Estimates, from a fitted model

For each compound: ML-estimated Young modulus [GPa]; ML-estimated bulk modulus [GPa]
La$_6$ZnSe$_2$O$_{14}$ | 104 92
Cu-Ag-Os compound CuAg$_8$Os$_5$ | 177 176
yttrium rhenium silicide (Y$_2$ReSi$_2$) | 174 111
vanadium chromium nitride (V$_{0.06}$Cr$_{0.94}$N$_{0.97}$) [Fm$\bar{3}$m, no. 225] | 421 266
titanium aluminum silicide (Ti$_2$AlSi) | 195 121
Zr0.03Ta0.97B1.92 [P6/mmm] | 545 330
Tb-Mn-Mg compound Tb$_6$MnMg$_2$ | 58 45.4
Fe-Ni compound Fe$_{0.36}$Ni$_{3.64}$ | 224 189
Zn$_{0.798}$S$_{0.042}$Ni$_{0.18}$Pd$_{0.98}$ | 146 153
Y3Ta2NbCo2O15 | 209 159
Mn-Ga compound MnGa$_2$ | 150 79
Zn7O3 | 72 84
Nb$_5$GeB$_2$ | 357 222
INbCr$_2$O$_8$ | 181 124
CeNd$_3$(NiP)$_8$ | 193 120
tungsten germanide (W$_{0.85}$Ge$_{0.15}$) [Im$\bar{3}$m, no. 229] | 341 300
iron cobalt germanide (Fe$_{0.92}$Co$_{0.08}$Ge$_2$) | 184 133
SmGe₃Rh₃ | 176 147
Sm$_2$Lu$_2$La$_2$Si$_6$O$_{21}$ [C2/m, no. 12] | 156 144
Zr-Sn compound ZrSn | 136 105
Ta-Al-Co-Ni compound Ta$_{0.08}$Al$_{0.88}$Co$_{0.7}$Ni$_{2.34}$ [Pm$\bar{3}$m, no. 221] | 216 181
titanium zirconium boride (Ti$_{0.4}$Zr$_{0.6}$B$_2$) | 539 237
Ta-Fe-Ga-Mg compound Ta$_{0.33}$Fe$_{0.22}$Ga$_{0.1125}$Mg$_{0.3375}$ [P6$_3$/mmc, no. 194] | 163 122
Ni0.84Cu0.16 | 203 176